A fitted model's guesses for known or invented materials (not first-principles results):

At the ML-r²SCAN+rVV10 level, P6/mmm HfB2(0001) on R3m MoS2(0001) (remark: this method failed a lab check) shows a work of separation of 2.48 J/m².
According to ML-r²SCAN+rVV10, Fm-3m Pt(100) on Cmc21 BaZnF4(110) (remark: this method failed a lab check) has a work of separation of 0.73 J/m².
At the ML-r²SCAN+rVV10 level, a film of tetragonal Mo2B(211) on half-Heusler YNiSb(110) (remark: this method failed a lab check) shows a work of separation of 3.00 J/m².
According to ML-r²SCAN+rVV10, a film of hexagonal BeO(10-10) on cubic InSb(111)A (remark: this method failed a lab check) has a work of separation of 0.45 J/m².
According to ML-r²SCAN+rVV10, a film of cubic ScS(100) on B2 TiTc(110) (remark: this method failed a lab check) has a work of separation of 2.41 J/m².
At the ML-r²SCAN+rVV10 level, a film of hexagonal CdS(10-10) on orthorhombic Zr2Se(100) (remark: this method failed a lab check) shows a work of separation of 1.55 J/m².
At the ML-r²SCAN+rVV10 level, a film of body-centered tetragonal In(110) on zinc-blende ZnTe(100) (remark: this method failed a lab check) shows a work of separation of 0.64 J/m².
At the ML-r²SCAN+rVV10 level, a film of hexagonal InGaO3(0001) on rock-salt LiF(100) (remark: this method failed a lab check) shows a work of separation of 0.43 J/m².